InxAl1−xAs (x = 0.875)/Ge heterostructure (substrate: Ge(110))
functional: ML-HSE06 with spin–orbit coupling
remark: this method failed a lab check
VBO (first layer relative to the second layer): -0.25 eV

P63/mmc Zr2InN(0001) deposited on Pn-3m SiC2N4(100)
functional: ML-r2SCAN+rVV10
remark: this method failed a lab check
work of separation: 2.82 J m-2